| crystal | space group | functional | remark | result |
|---|---|---|---|---|
| interface between W$_3$Tc and amorphous HfO$_2$ | - | ML-r²SCAN | a learned potential made the glass | unrelaxed work of adhesion 2.9 J m-2 |
| Na$_6$SrBr$_8$ | Fm-3m | ML-DD-r2SCANH with spin-orbit coupling | - | predicted E$_g$ 7.4 eV |
| In$_x$Al$_{1-x}$As (x = 0.875)/In$_{0.875}$Ga$_{0.125}$As$_{0.625}$P$_{0.375}$ heterojunction on In$_{0.75}$Al$_{0.25}$As(001) | - | ML-HSE06 with spin–orbit coupling | this method failed a lab check | VBO (In$_{0.875}$Al$_{0.125}$As relative to In$_{0.875}$Ga$_{0.125}$As$_{0.625}$P$_{0.375}$) 0.1 eV |
| Cd$_x$Zn$_{1-x}$O (x = 0.125)/Al$_x$Ga$_{1-x}$N (x = 0.1875) heterojunction on AlN(0001) | - | ML-HSE06 with spin–orbit coupling | this method failed a lab check | VBO (Cd$_{0.125}$Zn$_{0.875}$O relative to Al$_{0.1875}$Ga$_{0.8125}$N) 0.4 eV |